- WTe2SO12 [P-1]: ML-r2SCAN meta-GGA effective mass (holes) 3.8 m_e
- WFeGe [F$\bar{4}$3m, No. 216]: ML-r2SCAN meta-GGA effective mass (holes) 0.84 m_e
- GeTaF7 [P21/m]: ML-r²SCAN+rVV10 effective mass (holes) 4.4 m_e
- Sr$_{2}$DyRuO$_{6}$ [P2$_{1}$/c, No. 14]: ML-r²SCAN+rVV10 effective mass (holes) 3.7 m_e